Predictions of a model fitted to DFT

Task: estimate the ML-DFT (r2SCAN) result for tetragonal SrRhPdMn2 (P4/nmm).
Answer: Drude plasma frequency 2.70 eV

Task: estimate the ML-DFT (r2SCAN) result for triclinic Ca3Zn6InGa14 (P1).
Answer: Drude plasma frequency 4.30 eV

Q: What does ML-DFT (r2SCAN) give for tetragonal LaAuGa3 (I-4m2)?
A: The Drude plasma frequency is 4.55 eV.

Task: estimate the ML-DFT (r2SCAN) result for Ta7BeAlFe3Si (I4/mmm).
Answer: Drude plasma frequency 2.32 eV

Task: estimate the ML-DFT (r2SCAN) result for tetragonal Cu9H14Au7 (P4/mmm).
Answer: Drude plasma frequency 5.43 eV

Q: What does ML-DFT (r2SCAN) give for Sc2Co3Pt (P4/mmm)?
A: The Drude plasma frequency is 3.66 eV.

Task: estimate the ML-DFT (r2SCAN) result for tetragonal LaHgGe (I41md).
Answer: Drude plasma frequency 2.56 eV

Task: estimate the ML-DFT (r2SCAN) result for orthorhombic Zr2Pt3Si4 (Cmce).
Answer: Drude plasma frequency 2.76 eV

Q: What does ML-DFT (r2SCAN) give for orthorhombic BaAg2Ga5 (Immm)?
A: The Drude plasma frequency is 5.02 eV.

Q: What does ML-DFT (r2SCAN) give for La6In2Ga (P-62m)?
A: The Drude plasma frequency is 1.84 eV.

Task: estimate the ML-DFT (r2SCAN) result for orthorhombic La21Hf5Ga29Ge10 (Pmmm).
Answer: Drude plasma frequency 2.01 eV

Q: What does ML-DFT (r2SCAN) give for Na3Ta8N12 (C2/m)?
A: The Drude plasma frequency is 3.12 eV.

Task: estimate the ML-DFT (r2SCAN) result for cubic ErHg2Cd (Fm-3m).
Answer: Drude plasma frequency 6.41 eV

Q: What does ML-DFT (r2SCAN) give for monoclinic Mg2Ta3GeIr6 (P2/m)?
A: The Drude plasma frequency is 4.42 eV.

Q: What does ML-DFT (r2SCAN) give for orthorhombic Ag3OAl4 (Pmma)?
A: The Drude plasma frequency is 4.79 eV.

Q: What does ML-DFT (r2SCAN) give for HfFe4Ir2 (P42/mnm)?
A: The Drude plasma frequency is 3.41 eV.